Within ML-r2SCAN, quasi-harmonic to first order, NdNi4Cd in No. 14 is found to have an average linear CTE at room temperature (r2SCAN) of 13 ppm/K. Within ML-r2SCAN+rVV10, non-crystalline La24.6Zr8.1Nb4O63.2 (remark: a learned potential made the glass) is found to have a formation energy per atom (E_form) of -3.6 eV/atom. Within ML-HSE06 + spin-orbit coupling, the InGaAs (56.25% In)/Zn0.5Cd0.5S0.125Se0.125Te0.75 heterojunction, (001) orientation, at the in-plane lattice constant of InP (remark: this method failed a lab check) is found to have a CBO (Zn0.5Cd0.5S0.125Se0.125Te0.75 relative to In0.5625Ga0.4375As) of 0.8 eV. Within ML-r2SCAN, amorphous SiO2/HfO2 with an oxide layer of 75% Ge and 25% Tc (remark: a learned potential made the glass; this method failed a lab check; the HfO2 is largely crystalline) is found to have a change in threshold voltage of -0.18 V. amorphous Si69Y26Ca5 oxynitride with 7% N was studied in ML-r2SCAN+rVV10 (remark: a learned potential made the glass), where its ρ equals 3.2 g/cc. Within ML-r2SCAN, LaAu9Ga3(010) surface in No. 12 is found to have a surface formation energy of 0.8 J/m². Ca3Cu2O4Cl2 in No. 139 was studied in ML-r2SCAN, where its E_form equals -2.2 eV/atom. Within ML-r2SCAN, Rb2AgV2O4F6·2H2O(21-1) surface in No. 14 (from the bulk band edges) is found to have an ionisation energy of 5.9 eV. Within ML-r2SCAN+rVV10, the PtSn(10-10) [P63/mmc]/NbGa3(001) [I4/mmm] interface (remark: this method failed a lab check) is found to have a separation work of 2.1 J/m². Within ML-r2SCAN, AgOsO2F2 in No. 14 is found to have an estimated Eg of 0.7 eV. RuAl(110) on PbO(001) (litharge structure) was studied in ML-r2SCAN+rVV10 (remark: this method failed a lab check), where its ideal work of separation (W_sep) equals 1.0 J/m². Sb on O's site in Bi2O2(TeO4) in P2 was studied in ML-HSE06 (remark: further charges may be stable), where its acceptor ionization energy (0/-1) equals 2.4 eV. Within ML-r2SCAN, Zr4Zn2AuIr in No. 166 is found to have an estimated Eg of 0.0 eV. Within ML-r2SCAN with hybrid band edges, the a-Hf0.8Al0.2O1.16N0.5/Ga2AsP interface (remark: a learned potential made the glass; this method failed a lab check) is found to have a CBO (Hf0.8Al0.2O1.16N0.5 relative to Ga2AsP) of 1.1 eV. Within ML-r2SCAN+U+rVV10, K5MnHfTaSe5F6(103) surface in No. 129 is found to have a surface formation energy of 0.5 J/m². Within ML-r2SCAN, Fe2Pd6S(117) surface in No. 69 is found to have a surface formation energy of 1.2 J/m².